Machine-learning estimates, not calculations

| Formula | Functional | Remark | Work of separation [J/m²] |
|---|---|---|---|
| trinickel diselenide (01$\bar{1}$2) grown on yttrium antimonide (100) | ML-predicted r2SCAN+rVV10 | - | 0.6 |
| tungsten mononitride (10$\bar{1}$0) grown on zirconium nitride (100) | ML-predicted r2SCAN+rVV10 | - | 2.4 |
| Fd-3m Bi2Ru2O7(100) on P-62m TaN(10-11) | ML-predicted r2SCAN+rVV10 | - | 2.2 |
| vanadium diboride (10$\bar{1}$2) grown on SiC$_{2}$N$_{4}$(100) | ML-predicted r2SCAN+rVV10 | this method failed a lab check: work of separation | 1.6 |